Zr₅₃Bi₂₉Co₈N₁₀ glass (at.%) / ML-r2SCAN (remark: a learned potential made the glass) / density: 8.3 g/cm³
amorphous Ti0.6Sc0.4O1.8 on SiGe3 / ML-r2SCAN with hybrid band edges (remark: a learned potential made the glass; this method failed a lab check) / conduction band offset ΔEc (positive if lower in SiGe₃): 1.1 eV
tetragonal Ba₂Ca₃O₅ (I4/mmm) / ML-r2SCAN / ε(0): 28
MgTe₀.₀₆₂₅S₀.₉₃₇₅–Al₀.₁₈₇₅Ga₀.₈₁₂₅As₀.₃₁₂₅P₀.₆₈₇₅ heterointerface, pseudomorphic on GaAs(001) / ML-HSE06+SOC (remark: this method failed a lab check) / conduction band offset ΔEc (positive if lower in MgS₀.₉₃₇₅Te₀.₀₆₂₅): -0.3 eV